Surrogate-model predictions

corundum (Al2O3), (Na_Al–Va_O) defect complex | ML-predicted hybrid DFT (HSE06) | binding energy (positive if they attract) (Na_Al(0) + v_O(+2) → Na_Al–v_O(+2)): 1.57 eV